# Estimates from a network trained on simulations for known or invented materials (not simulated directly)

ML-DD-RSH-CAM gives a v_O center in orthorhombic B3O4Cl (space group No. 63) (remark: further charges may be stable) a (0/-) acceptor level above the valence band of 8.32 eV.